AgMg2AlTe4 (#121)
functional: ML-r²SCAN and r²SCAN+rVV10
static dielectric constant ε_0: 8

MgCdZn2O4 (#31)
functional: ML-r²SCAN
static dielectric constant ε_0: 8

sodium disilicate (#4)
functional: ML-r²SCAN
static dielectric constant ε_0: 5.1

Sr15Sn(CN2)16 (#160)
functional: ML-r²SCAN
static dielectric constant ε_0: 9

NaPaSb2 (#166)
functional: ML-r²SCAN and r²SCAN+rVV10
static dielectric constant ε_0: 25

Pd3V2O8 (#164)
functional: ML-r²SCAN and r²SCAN+rVV10
static dielectric constant ε_0: 9

V(AsO4)F (#15)
functional: ML-r²SCAN+U and HSE06
static dielectric constant ε_0: 15

GeTiO3 (I4/m)
functional: ML-r²SCAN
static dielectric constant ε_0: 37